This document contains no calculations or measurements, only machine-learned estimates of what each named method would give. Some random noise has been added.

This section concerns Pb(001) on C40-type TaSi₂(101̄1) with 2.7e14 atoms/cm² of nitrogen between them (remark: this method has passed no lab check, and failed one on pairs that react), whose work of separation in surrogate r2SCAN+rVV10 is about 1.02 J/m^2.
Going by surrogate HSE06 hybrid DFT, the binding energy of the complex for neutral pair from neutral constituents (> 0 is attractive) for a pair made of copper at the gallium position and vanadium in an interstitial position in GaSb should be about 2.0 eV.
For the segregation energy (minimum dopant energy over interface sites minus its energy within the semiconductor) for arsenic occupying one Si site at the interface of SiGe(100) with an overlayer of Dy₀.₉Si₀.₁O₁.₅₅ (remark: an idealized interface; a learned potential made the glass), the surrogate r2SCAN meta-GGA value is -0.6 eV.
Method: surrogate r2SCAN+rVV10; property: impurity-modified work of separation; structure: Ta(110) deposited over 1.3e15 atoms/cm² of sulfur on rock salt-type NaCl(001) (remark: this method failed a lab check: a work of adhesion's change between two substrates); value: about 0.4 J/m^2.
In surrogate HSE06 hybrid DFT, the pair binding energy (neutral pair from neutral constituents, energy cost of separating the pair) associated with the Bi_In–Sc_i complex in zinc-blende InP is 0.80 eV.
Applied to the Ni(111)/Ta-terminated TaN(0001) (ε-TaN type) interface with 5.7 atoms/nm² of sulfur (remark: not checked against measurements), surrogate r2SCAN meta-GGA gives the relaxed work of adhesion as 2.28 J/m^2.
In surrogate r2SCAN meta-GGA, the segregation energy (energy change on moving the dopant from inside the semiconductor to its most stable interface site) associated with an interface between ZrGe₂ and Ge(100) containing a single carbon atom replacing Ge (remark: an idealized interface) is -0.3 eV.
The predicted bulk-to-interface transfer energy (dopant energy at the best interface site minus that in the semiconductor) for tellurium on a host lattice site at the buried interface of Ni₂Si (Co2Si type)-covered Ge(110) (remark: an idealized interface), using surrogate r2SCAN meta-GGA, is about -2.6 eV.
Estimated impurity-modified work of separation for Mg(0001) on V-terminated A15-type V₃Si(001) with 10.1 atoms of oxygen per square nanometre between them (remark: not checked against measurements) (surrogate r2SCAN meta-GGA): 1.21 J/m^2.
This section concerns a single Mg2B2V defect in diamond-cubic Ge (Fd-3m), whose total neutral-cluster binding energy in surrogate HSE06 hybrid DFT is about 2.0 eV.
For an interstitial sodium atom in the interfacial region of Mg/Si(111) (remark: an idealized interface), we find the surrogate r2SCAN meta-GGA best-site segregation energy (interface minus semiconductor interior) to be -0.6 eV.
The surrogate HSE06 hybrid DFT E_bind (neutral pair from neutral constituents, isolated defects minus complex) for a F_As-Te_As pair in B3 AlAs is 1.0 eV.
For the relaxed film-substrate work of separation of a film of Rh(111) on Hf-terminated orthorhombic perovskite-type SrHfO₃(101) with 4.5 hydrogen atoms per square nanometre at the interface (remark: this method failed a lab check: a work of adhesion's change between two substrates), surrogate r2SCAN+rVV10 yields 1.6 J/m^2.
Evaluating the relaxed film-substrate work of separation for FeSi-type RhSi(001) covered first with 1.3e15 zirconium atoms per square centimetre and then with Cu(111) (remark: this method has passed no lab check, and failed one on pairs that react) with surrogate r2SCAN+rVV10 gives 3.6 J/m^2.
In the case of the PtGe₂ (CaCl2 type)/Si(100) interface with an extra zinc atom between lattice sites (remark: an idealized interface), the best-site segregation energy (interface minus semiconductor interior) from surrogate r2SCAN meta-GGA is -2.0 eV.
For the Zn(0001)/anti-CdI2-type Ta₂C(011̄2) interface with 0.27 ML of hydrogen (remark: not checked against measurements), we find the surrogate r2SCAN meta-GGA work of adhesion (energy per area to part the interface into relaxed surfaces, leaving the impurity where the energy is lower) to be 2.1 J/m^2.
What does surrogate r2SCAN+rVV10 give for the work of adhesion (energy per area to part the interface into relaxed surfaces, leaving the impurity where the energy is lower) of the Al₃Sc(111)/Al-terminated 211 MAX-type Ta₂AlC(0001) stack with oxygen at a coverage of 0.38 ML between the layers (remark: this method has passed no lab check, and failed one on pairs that react)? 1.8 J/m^2.
